| Formula | Symmetry | Case | Functional | Remark | Donor level (+/0) above E_v [eV] |
|---|---|---|---|---|---|
| AlSiSe3 | #162 | Th atom occupying a Si lattice site | ML-HSE06 | further charges may be stable | 1.13 |
| bismuth molybdenum oxide (Bi14Mo5O36) | #5 | H interstitial | ML-DD-RSH-CAM | further charges may be stable | 3.19 |
| Cu2HgGeS4 | #31 | Ho atom occupying a Hg lattice site | ML-r2SCAN with HSE06 band edges | further charges may be stable; 4f levels left out | 1.17 |
| C13H6O4S5 | #8 | O vacancy | ML-DD-RSH-CAM | further charges may be stable | 0.51 |
| magnesium zinc sulfide (MgZn2S3) | #44 | Al atom occupying a Mg lattice site | ML-DD-RSH-CAM | further charges may be stable | 4.43 |
| gallium aluminum oxide (GaAl3O6) | #148 | Cl atom occupying an O lattice site | ML-r2SCAN with HSE06 band edges | further charges may be stable | 6.14 |
| Be2Si2As3P | #5 | Si on the Be site | ML-r2SCAN with HSE06 band edges | further charges may be stable | 1.51 |
| orthorhombic iron disilicide | - | P atom occupying a Si lattice site | ML-r2SCAN with HSE06 band edges | further charges may be stable | 1.41 |